Machine-learning estimates, not calculations

surrogate HSE06 predicts that the In_Si-Se_C pair in 4H-SiC has a neutral binding energy of 2.99 eV.

ML-estimated HSE06 gives a nearest-neighbor pair of tantalum substituting for indium and calcium substituting for indium in bixbyite In2O3 a neutral complex dissociation energy of 2.98 eV.

ML-estimated HSE06 gives the Cu_Zn substitutional defect with Cu at a site normally held by Zn as its nearest neighbour in wurtzite ZnO [P63mc] a binding energy (positive if they attract) (Fermi level at the conduction band's bottom) of 0.22 eV.

ML-predicted HSE06 predicts that B on Si's site next to Zn on Si's site in alpha-quartz SiO2 [P3221] has a binding energy (positive if they attract) (Fermi level at the conduction band's bottom) of -1.76 eV.

surrogate r2SCAN predicts that the Ge interstitial in charge state +2 in BN [F-43m] (zinc-blende) has a migration barrier of 2.78 eV.

ML-HSE06 predicts that one C atom in place of a host O atom as a nearest neighbour of interstitial N in hexagonal La2O3 has a charge-conserving binding energy for C_O(+1) + N_i(-1) → C_O–N_i(0) of 1.98 eV.

ML-predicted HSE06 predicts that a complex of a Cd_Al substitution and an Y_Al substitution in wurtzite AlN (remark: shallow levels aren't counted) has a transition level above valence band (+1/0) of 0.26 eV.

ML-estimated r2SCAN gives interstitial Fe atoms, q = 0 in HfZrO4 [Pc] (ordered ferroelectric) a migration barrier of 1.61 eV.

estimated HSE06 predicts that substitutional K on the Ga site directly beside one Fe atom in place of a host Ga atom in InGaZnO4 [P2/m] (an ordered alloy) (remark: shallow levels aren't counted) has a ε(-1/-2) above the valence band maximum of 1.5 eV.

ML-HSE06 predicts that the Sr_Ge-N_i complex in quartz-type GeO2 (remark: shallow levels aren't counted) has a ε(+2/+1) referenced to the valence band edge of 1.03 eV.

ML-predicted HSE06 gives Y_Zn with a neighbouring V_Zn, q = -1 in ZnSe (zinc-blende) a migration enthalpy of 1.63 eV.

ML-estimated HSE06 gives the nearest-neighbour pair of substitutional La on the Cd site and one I atom in place of a host Te atom in cubic CdTe (remark: shallow levels aren't counted) a +2/0 charge-state transition energy above the VBM of 1.4 eV.

estimated HSE06 predicts that the Ga_Zr-Fe_i pair in monoclinic ZrO2 has a binding energy (positive if they attract) (Ga_Zr(-1) + Fe_i(-2) → Ga_Zr–Fe_i(-3)) of 0.53 eV.

ML-estimated HSE06 gives a complex of substitutional F on the As sublattice and Te replacing an As atom in zinc-blende GaAs (remark: shallow levels aren't counted) a +3/+1 level relative to the VBM of 0.29 eV.

ML-estimated HSE06 predicts that the 1NN complex of the Cl interstitial with Li on the Y sublattice in cubic Y2O3 (remark: shallow levels aren't counted) has a depth of the +1/0 level below the CBM of 4.57 eV.

ML-estimated r2SCAN gives Co-site O with an adjacent Co vacancy in Co (hcp) a migration energy of 0.77 eV.